ML-r2SCAN with HSE06's shift gives melt-quenched amorphous 94.2Al2O3·5.8MgO (remark: a learned potential made the glass; this method failed a lab check) an estimated Tauc gap of 5.47 eV.
ML-r2SCAN with HSE06's shift predicts that melt-quenched amorphous Si0.49B0.28Ba0.23O1.206N0.283 (remark: a learned potential made the glass; this method failed a lab check) has an estimated Tauc gap of 5.41 eV.
ML-r2SCAN with HSE06's shift gives melt-quenched amorphous As55P12Se33 (remark: a learned potential made the glass; this method failed a lab check) an estimated Tauc gap of 1.10 eV.
ML-r2SCAN with HSE06's shift predicts that melt-quenched amorphous 66.7Bi2O3·33.3SiO2 (remark: a learned potential made the glass; this method failed a lab check) has an estimated Tauc gap of 3.40 eV.
ML-r2SCAN with HSE06's shift gives melt-quenched amorphous 57HfO2·36SiO2·7TiO2 (remark: a learned potential made the glass; this method failed a lab check) an estimated Tauc gap of 4.60 eV.
ML-r2SCAN with HSE06's shift gives amorphous H94Zr6 oxide (remark: a learned potential made the glass; this method failed a lab check) an estimated Tauc gap of 5.70 eV.
ML-r2SCAN with HSE06's shift gives melt-quenched amorphous Hf49Se24S27 (remark: a learned potential made the glass; this method failed a lab check) an estimated Tauc gap of 2.78 eV.
ML-r2SCAN with HSE06's shift predicts that melt-quenched amorphous 57HfO2·32ZrO2·11TeO2 (remark: a learned potential made the glass; this method failed a lab check) has an estimated Tauc gap of 4.55 eV.
ML-r2SCAN with HSE06's shift predicts that melt-quenched amorphous Hf0.86La0.14O0.217N1.142 (remark: a learned potential made the glass; this method failed a lab check) has an estimated Tauc gap of 2.80 eV.
ML-r2SCAN with HSE06's shift predicts that melt-quenched amorphous Al12Ge20Te33Se35 (remark: a learned potential made the glass; this method failed a lab check) has an estimated Tauc gap of 0.94 eV.
ML-r2SCAN with HSE06's shift gives amorphous Ti76Te24 oxynitride with 25% N (remark: a learned potential made the glass; this method failed a lab check) an estimated Tauc gap of 3.03 eV.
ML-r2SCAN with HSE06's shift gives amorphous Si73Ti20Bi7 oxide (remark: a learned potential made the glass; this method failed a lab check) an estimated Tauc gap of 4.75 eV.
ML-r2SCAN with HSE06's shift gives melt-quenched amorphous Y0.69Hf0.19Sr0.12O0.674N0.574 (remark: a learned potential made the glass; this method failed a lab check) an estimated Tauc gap of 3.07 eV.
ML-r2SCAN with HSE06's shift gives amorphous Zr69P18Ta9Al4 oxide (remark: a learned potential made the glass; this method failed a lab check) an estimated Tauc gap of 5.15 eV.
ML-r2SCAN with HSE06's shift predicts that melt-quenched amorphous 90.1CaO·9.9Ta2O5 (remark: a learned potential made the glass; this method failed a lab check) has an estimated Tauc gap of 4.87 eV.
ML-r2SCAN with HSE06's shift gives melt-quenched amorphous 49.6SiO2·21.8K2O·20.3B2O3·8.3Al2O3 (remark: a learned potential made the glass; this method failed a lab check) an estimated Tauc gap of 6.46 eV.
ML-r2SCAN with HSE06's shift gives melt-quenched amorphous 38.2Al2O3·32.1ZrO2·14.5Ta2O5·15.3SiO2 (remark: a learned potential made the glass; this method failed a lab check) an estimated Tauc gap of 5.13 eV.
ML-r2SCAN with HSE06's shift predicts that melt-quenched amorphous Ge4As26Sb26Se44 (remark: a learned potential made the glass; this method failed a lab check) has an estimated Tauc gap of 1.09 eV.
ML-r2SCAN with HSE06's shift gives melt-quenched amorphous Hf0.65Al0.35O0.894N0.621 (remark: a learned potential made the glass; this method failed a lab check) an estimated Tauc gap of 3.65 eV.
ML-r2SCAN with HSE06's shift gives amorphous Si15Ge19Te51S15 (remark: a learned potential made the glass; this method failed a lab check) an estimated Tauc gap of 0.79 eV.
ML-r2SCAN with HSE06's shift gives melt-quenched amorphous Ta30As30Te7Se33 (remark: a learned potential made the glass; this method failed a lab check) an estimated Tauc gap of 1.72 eV.
ML-r2SCAN with HSE06's shift predicts that melt-quenched amorphous Ge51Si12Te37 (remark: a learned potential made the glass; this method failed a lab check) has an estimated Tauc gap of 0.49 eV.
ML-r2SCAN with HSE06's shift gives melt-quenched amorphous Ga27As41Se15S17 (remark: a learned potential made the glass; this method failed a lab check) an estimated Tauc gap of 1.34 eV.
ML-r2SCAN with HSE06's shift gives melt-quenched amorphous 58TiO2·18.3Ga2O3·23.7MgO (remark: a learned potential made the glass; this method failed a lab check) an estimated Tauc gap of 4.28 eV.